We used a machine-learned model to estimate what the named method would give for every value below; these are not calculations or measurements. Some random noise has been added.

Surrogate r2SCAN+rVV10 | the Rh(001)/monazite-type LaPO4(010) interface with 1/4 ML of N (remark: this method failed a lab check: a work of adhesion's change between two substrates) | work of separation | about 0.81 J m-2
If surrogate r2SCAN+rVV10 is used for a film of Zn(0001) on CrB-type NbB(111) with 1.2e15 atoms/cm² of B at the interface (remark: this method has passed no lab check, and failed one on pairs that react), the resulting relaxed film-substrate work of separation is about 2.07 J m-2.
Surrogate DFT-HSE06 binding energy E_b (isolated defects minus complex) for neutral pair from neutral constituents for a defect pair of W in an interstitial position and a substitutional Cr impurity in diamond-cubic germanium (Fd-3m): about 2.9 eV.
The table lists the surrogate r2SCAN+rVV10 film-substrate work of separation (including relaxation, with the impurity remaining on the surface where it is more stable) for Fe2P-type Pd2Si(0001) coated with Cu(111), with 1.4e15 Ti atoms per square centimetre at the boundary (remark: this method has passed no lab check, and failed one on pairs that react) as 3.8 J m-2.
